# Machine-learning estimates for materials that may not exist

According to ML-r²SCAN+U, cubic RbKNaFeF<sub>6</sub> in F-43m, No. 216 has a shear modulus of 27.2 GPa.

According to ML-r2SCAN, the C–N antisite pair in rhombohedral Nb<sub>2</sub>CN in R-3m, No. 166 (charge: 0) has an energy to exchange two nearby atoms of -0.10 eV.

At the ML model of a dielectric-dependent hybrid+SOC level, the β-Al<sub>0.25</sub>In<sub>0.25</sub>Ga<sub>1.5</sub>O<sub>3</sub>–β-AlGaO<sub>3</sub> heterointerface, (010) orientation, at the in-plane lattice constant of β-Al<sub>0.75</sub>Ga<sub>1.25</sub>O<sub>3</sub> (remark: this method failed a lab check) shows an electron barrier from the first layer into the second of 1.19 eV.

According to ML-HSE06+SOC, the InAs–InP<sub>0.25</sub>As<sub>0.75</sub> heterointerface, (001) orientation, at the in-plane lattice constant of ZnTe (remark: this method failed a lab check) has a hole barrier from the first layer into the second of 0.09 eV.